Surrogate-model predictions

Within estimated r²SCAN+rVV10, a CuAu-type NbIr(101)/hexagonal Zr(0001) stack is found to have a work of interfacial separation of 4.5 J/m2.

Within estimated r²SCAN+rVV10, an orthorhombic LiC(112)/tetragonal NiF2(100) stack is found to have a work of interfacial separation of 0.7 J/m2.

Within estimated r²SCAN+rVV10, Fm-3m TaN(100) on P4/mmm CoPt(101) is found to have a work of interfacial separation of 3.28 J/m2.

P63/mmc Co(0001) on Pm-3m LuPd(110) was studied in estimated r²SCAN+rVV10, where its work of interfacial separation equals 3.12 J/m2.

Within estimated r²SCAN+rVV10, an orthorhombic PtGe2(010)/cubic Ir(111) stack is found to have a work of interfacial separation of 3.3 J/m2.

a cubic Na2Se(111)/rhombohedral KHoS2(0001) stack was studied in estimated r²SCAN+rVV10, where its work of interfacial separation equals 0.54 J/m2.

Within estimated r²SCAN+rVV10, a rhombohedral RbSmO2(0001)/t-ZrO2(001) stack is found to have a work of interfacial separation of 0.33 J/m2.

Within estimated r²SCAN+rVV10, a FeB-type ZrGe(110)/rhombohedral As(0001) stack is found to have a work of interfacial separation of 1.06 J/m2.

a cubic Nb3Sn(110)/monoclinic ScNbO4(110) stack was studied in estimated r²SCAN+rVV10 (remark: this method failed a lab check: work of separation), where its work of interfacial separation equals 2.12 J/m2.

Within estimated r²SCAN+rVV10, a D8m W5Si3(100)/rhombohedral KHoS2(0001) stack (remark: this method failed a lab check: work of separation) is found to have a work of interfacial separation of 0.4 J/m2.

Within estimated r²SCAN+rVV10, I4/mmm Gd2BiO2(001) on P-421c Pd4Se(100) is found to have a work of interfacial separation of 3.53 J/m2.

Within estimated r²SCAN+rVV10, a tetragonal YSi2(001)/orthorhombic ZrGe2(001) stack is found to have a work of interfacial separation of 1.91 J/m2.

a hexagonal La(0001)/orthorhombic Nb2B3(111) stack was studied in estimated r²SCAN+rVV10, where its work of interfacial separation equals 3.05 J/m2.

Within estimated r²SCAN+rVV10, a body-centered cubic Ta(110)/trirutile-type MgTa2O6(100) stack (remark: this method failed a lab check: work of separation) is found to have a work of interfacial separation of 2.09 J/m2.

Within estimated r²SCAN+rVV10, a rhombohedral B6P(10-11)/rhombohedral ZnPtF6(01-12) stack is found to have a work of interfacial separation of 2.2 J/m2.

Within estimated r²SCAN+rVV10, an orthorhombic Nb2B3(010)/cubic NaF(100) stack (remark: this method failed a lab check: work of separation) is found to have a work of interfacial separation of 1.14 J/m2.

Within estimated r²SCAN+rVV10, I-42m Cu2CdSnTe4(001) on I-42m Cu2ZnSiTe4(001) is found to have a work of interfacial separation of 0.63 J/m2.

Within estimated r²SCAN+rVV10, a CsCl-type TiRe(110)/cubic PdCu3(110) stack is found to have a work of interfacial separation of 4.34 J/m2.

Within estimated r²SCAN+rVV10, a hexagonal CuS(0001)/rhombohedral NaScO2(0001) stack (remark: this method failed a lab check: work of separation) is found to have a work of interfacial separation of 0.74 J/m2.

Within estimated r²SCAN+rVV10, a tetragonal VNi3(001)/tetragonal MoSi2(101) stack is found to have a work of interfacial separation of 4.48 J/m2.

a tetragonal Pt2Si(100)/orthorhombic LiC(101) stack was studied in estimated r²SCAN+rVV10 (remark: this method failed a lab check: work of separation), where its work of interfacial separation equals 1.24 J/m2.

Within estimated r²SCAN+rVV10, a hexagonal Ta2AlC(0001)/orthorhombic PbCl2(101) stack (remark: this method failed a lab check: work of separation) is found to have a work of interfacial separation of 1.66 J/m2.

Fm-3m TaN(100) on Im-3m W(111) was studied in estimated r²SCAN+rVV10, where its work of interfacial separation equals 4.22 J/m2.

Pm-3m CsAu(110) on P4/nmm LaOBr(001) was studied in estimated r²SCAN+rVV10, where its work of interfacial separation equals 0.28 J/m2.

a tetragonal TiGa3(001)/cubic Nb3Sn(100) stack was studied in estimated r²SCAN+rVV10, where its work of interfacial separation equals 3.36 J/m2.

a rhombohedral Ti2O3(01-12)/body-centered cubic Na(110) stack was studied in estimated r²SCAN+rVV10, where its work of interfacial separation equals 0.62 J/m2.

P4/mmm TiAl(001) on Fm-3m Au(100) was studied in estimated r²SCAN+rVV10, where its work of interfacial separation equals 4.88 J/m2.

Within estimated r²SCAN+rVV10, an orthorhombic Nb2C(100)/tetragonal MgF2(110) stack (remark: this method failed a lab check: work of separation) is found to have a work of interfacial separation of 0.98 J/m2.

Within estimated r²SCAN+rVV10, I4/mmm NbGa3(001) on P21/m ZrSe3(001) (remark: this method failed a lab check: work of separation) is found to have a work of interfacial separation of 1.27 J/m2.

Within estimated r²SCAN+rVV10, a hexagonal close-packed Lu(0001)/cubic YbHg(111) stack is found to have a work of interfacial separation of 2.23 J/m2.

a β-Co(111)/trigonal MgAl2C2(10-11) stack was studied in estimated r²SCAN+rVV10 (remark: this method failed a lab check: work of separation), where its work of interfacial separation equals 1.64 J/m2.

Within estimated r²SCAN+rVV10, a D03-ordered Fe3Al(110)/tetragonal CuAl2(211) stack is found to have a work of interfacial separation of 3.43 J/m2.